{"formula": "orthorhombic strontium hafnium oxide SrHfO3", "sg": "Pnma, no. 62", "case": "Li_Sr center, at the chemical potential limit most favorable to the defect", "xc": "ML-r2SCAN with HSE06 band edges", "remark": "further charges may be stable", "ΔHf (EF = E_VBM + Eg/2) [eV]": 0.16}
{"formula": "Zr2MoO7", "sg": "P21", "case": "Nb on Mo's site, in the growth that favours it most", "xc": "ML-r2SCAN with HSE06 band edges", "remark": "further charges may be stable", "ΔHf (EF = E_VBM + Eg/2) [eV]": 1.59}
{"formula": "orthorhombic BaNb2O6", "sg": "C222_1, no. 20", "case": "H_i center", "xc": "an ML model of the study of a defect (r2SCAN, against HSE06's band edges)", "remark": "further charges may be stable", "formation energy of the defect with the Fermi level at mid-gap, under growth conditions that favour it [eV]": -0.44}
{"formula": "tetragonal ErPO4", "sg": "I4_1/amd, no. 141", "case": "Mg_Er center, at the chemical potential limit most favorable to the defect", "xc": "ML-r2SCAN with HSE06 band edges", "remark": "further charges may be stable", "ΔHf (EF = E_VBM + Eg/2) [eV]": -0.74}
{"formula": "CuGaSnS4", "sg": "P42nm", "case": "interstitial S, in the growth that favours it most", "xc": "ML-r2SCAN+rVV10 with HSE06 band edges", "remark": "further charges may be stable", "ΔHf (EF = E_VBM + Eg/2) [eV]": 1.77}
{"formula": "antifluorite Mg2C", "case": "B_C center, at the chemical potential limit most favorable to the defect", "xc": "ML-r2SCAN with HSE06 band edges", "remark": "further charges may be stable", "ΔHf (EF = E_VBM + Eg/2) [eV]": 1.71}
{"formula": "cubic yttrium scandium oxide YSc3O6", "sg": "Ia-3, no. 206", "case": "Cl_O center, at the chemical potential limit most favorable to the defect", "xc": "ML-r2SCAN with HSE06 band edges", "remark": "further charges may be stable", "ΔHf (EF = E_VBM + Eg/2) [eV]": 0.37}
{"formula": "BaCdF4", "sg": "Cmc21", "case": "F vacancy, in the growth that favours it most", "xc": "ML-r2SCAN with HSE06 band edges", "remark": "further charges may be stable", "ΔHf (EF = E_VBM + Eg/2) [eV]": -0.37}
{"formula": "orthorhombic MgSnAsP", "sg": "I2_12_12_1, no. 24", "case": "Li_Mg center", "xc": "an ML model of the study of a defect (r2SCAN+rVV10, against HSE06's band edges)", "remark": "further charges may be stable", "formation energy of the defect with the Fermi level at mid-gap, under growth conditions that favour it [eV]": 0.78}
{"formula": "orthorhombic CaAgSF", "sg": "Pccm, no. 49", "case": "Sc_Ca center", "xc": "an ML model of the study of a defect (r2SCAN+rVV10, against HSE06's band edges)", "remark": "further charges may be stable", "formation energy of the defect with the Fermi level at mid-gap, under growth conditions that favour it [eV]": 1.03}
{"formula": "rhombohedral cadmium zinc sulfide Cd4ZnS5", "sg": "R3m, no. 160", "case": "Tm_Cd center, at the chemical potential limit most favorable to the defect", "xc": "ML-r2SCAN with HSE06 band edges", "remark": "further charges may be stable", "ΔHf (EF = E_VBM + Eg/2) [eV]": 0.29}
{"formula": "AgMgGaTe3", "sg": "Cc", "case": "Ag vacancy", "xc": "an ML model of the study of a defect (r2SCAN+rVV10, against HSE06's band edges)", "remark": "further charges may be stable", "formation energy of the defect with the Fermi level at mid-gap, under growth conditions that favour it [eV]": 0.07}
{"formula": "Cd2Si2AsSb3", "sg": "C2", "case": "Te on As's site, in the growth that favours it most", "xc": "ML-r2SCAN with HSE06 band edges", "remark": "further charges may be stable", "ΔHf (EF = E_VBM + Eg/2) [eV]": 0.77}
{"formula": "cubic ruthenium silicide RuSi", "sg": "P2_13, no. 198", "case": "H_i center", "xc": "an ML model of the study of a defect (r2SCAN, against HSE06's band edges)", "remark": "further charges may be stable", "formation energy of the defect with the Fermi level at mid-gap, under growth conditions that favour it [eV]": 1.54}
{"formula": "SiC", "sg": "P63mc", "case": "P on Si's site, in the growth that favours it most", "xc": "ML-r2SCAN with HSE06 band edges", "remark": "further charges may be stable", "ΔHf (EF = E_VBM + Eg/2) [eV]": 0.07}
{"formula": "monoclinic CaS2O5", "sg": "P2_1/c, no. 14", "case": "O_i center, at the chemical potential limit most favorable to the defect", "xc": "ML-r2SCAN with HSE06 band edges", "remark": "further charges may be stable", "ΔHf (EF = E_VBM + Eg/2) [eV]": 1.49}
{"formula": "trigonal AlGe2C2N", "sg": "P3m1, no. 156", "case": "B_C center", "xc": "an ML model of the study of a defect (r2SCAN, against HSE06's band edges)", "remark": "further charges may be stable", "formation energy of the defect with the Fermi level at mid-gap, under growth conditions that favour it [eV]": 1.22}
{"formula": "YScO3", "sg": "Pnma", "case": "Zr on Y's site, in the growth that favours it most", "xc": "ML-r2SCAN with HSE06 band edges", "remark": "further charges may be stable", "ΔHf (EF = E_VBM + Eg/2) [eV]": -0.51}
{"formula": "orthorhombic strontium aluminum hafnium oxide Sr2Al2Hf2O9", "sg": "Pbcn, no. 60", "case": "La_Hf center, at the chemical potential limit most favorable to the defect", "xc": "ML-r2SCAN with HSE06 band edges", "remark": "further charges may be stable", "ΔHf (EF = E_VBM + Eg/2) [eV]": 0.79}
{"formula": "SnGe7Te8", "sg": "R3m", "case": "Bi on Ge's site, in the growth that favours it most", "xc": "ML-r2SCAN+rVV10 with HSE06 band edges", "remark": "further charges may be stable", "ΔHf (EF = E_VBM + Eg/2) [eV]": 0.68}
{"formula": "orthorhombic strontium indium oxide SrIn2O4", "sg": "Pnma, no. 62", "case": "Eu_Sr center, at the chemical potential limit most favorable to the defect", "xc": "ML-r2SCAN with HSE06 band edges", "remark": "further charges may be stable", "ΔHf (EF = E_VBM + Eg/2) [eV]": -0.54}
{"formula": "BaSr3O4", "sg": "Pm-3m", "case": "Li on Sr's site", "xc": "an ML model of the study of a defect (r2SCAN, against HSE06's band edges, with one trapped carrier's self-interaction removed)", "remark": "further charges may be stable", "formation energy of the defect with the Fermi level at mid-gap, under growth conditions that favour it [eV]": 0.21}
{"formula": "cubic magnesium indium tantalum oxide Mg2InTaO6", "sg": "Fm-3m, no. 225", "case": "K_Mg center", "xc": "an ML model of the study of a defect (r2SCAN, against HSE06's band edges, with one trapped carrier's self-interaction removed)", "remark": "further charges may be stable", "formation energy of the defect with the Fermi level at mid-gap, under growth conditions that favour it [eV]": 1.45}
{"formula": "tetragonal garnet CaGeO3", "case": "F_O center, at the chemical potential limit most favorable to the defect", "xc": "ML-r2SCAN with HSE06 band edges", "remark": "further charges may be stable", "ΔHf (EF = E_VBM + Eg/2) [eV]": -0.04}
{"formula": "rhombohedral Rh2Ge3Se3", "sg": "R-3, no. 148", "case": "F_Se center, at the chemical potential limit most favorable to the defect", "xc": "ML-r2SCAN with HSE06 band edges", "remark": "further charges may be stable", "ΔHf (EF = E_VBM + Eg/2) [eV]": 1.79}
{"formula": "orthorhombic Ca2LuSi3HO9", "sg": "P2_12_12_1, no. 19", "case": "V_Ca center, at the chemical potential limit most favorable to the defect", "xc": "ML-r2SCAN with HSE06 band edges", "remark": "further charges may be stable", "ΔHf (EF = E_VBM + Eg/2) [eV]": 0.82}
{"formula": "KSi2P3", "sg": "C2/c", "case": "Zn on Si's site", "xc": "an ML model of the study of a defect (r2SCAN, against HSE06's band edges)", "remark": "further charges may be stable", "formation energy of the defect with the Fermi level at mid-gap, under growth conditions that favour it [eV]": 1.31}
{"formula": "triclinic Rb3BiAs3Se9S3", "sg": "P-1, no. 2", "case": "V_Se center, at the chemical potential limit most favorable to the defect", "xc": "ML-r2SCAN+rVV10 with HSE06 band edges", "remark": "further charges may be stable", "ΔHf (EF = E_VBM + Eg/2) [eV]": 0.48}
{"formula": "rhombohedral H6K3As4S12", "sg": "R3, no. 146", "case": "V_H center, at the chemical potential limit most favorable to the defect", "xc": "ML-r2SCAN with HSE06 band edges", "remark": "further charges may be stable", "ΔHf (EF = E_VBM + Eg/2) [eV]": 0.81}
{"formula": "monoclinic BiSb7Se12", "sg": "C2/m, no. 12", "case": "Sn_Bi center, at the chemical potential limit most favorable to the defect", "xc": "ML-r2SCAN+rVV10 with HSE06 band edges", "remark": "further charges may be stable", "ΔHf (EF = E_VBM + Eg/2) [eV]": -0.12}
{"formula": "cubic Zn4TeSe3", "sg": "P-43m, no. 215", "case": "Li_i center, at the chemical potential limit most favorable to the defect", "xc": "ML-r2SCAN+rVV10 with HSE06 band edges", "remark": "further charges may be stable", "ΔHf (EF = E_VBM + Eg/2) [eV]": 0.30}
{"formula": "orthorhombic La3AsSe6", "sg": "Cmc2_1, no. 36", "case": "As_Se center, at the chemical potential limit most favorable to the defect", "xc": "ML-r2SCAN+rVV10 with HSE06 band edges", "remark": "further charges may be stable", "ΔHf (EF = E_VBM + Eg/2) [eV]": 1.19}